Machine-learning estimates, not calculations

tetragonal TiAl₃(001)/B1 LiF(100) interface
functional: ML-predicted r2SCAN+rVV10
remark: this method failed a lab check: work of separation
separation work: 0.69 J/m^2

Pnma TiSi(210) on P4/mmm K2PdCl4(001)
functional: ML-predicted r2SCAN+rVV10
remark: this method failed a lab check: work of separation
separation work: 0.97 J/m^2

Be(0001) on YVO4(100) (zircon structure)
functional: ML-predicted r2SCAN+rVV10
remark: this method failed a lab check: a work of adhesion's change between two substrates
ideal work of separation (W_sep): 0.7 J/m^2

P42/nmc ZrO2(100) on Fm-3m Cs2ZrCl6(100)
functional: ML-predicted r2SCAN+rVV10
separation work: 0.31 J/m^2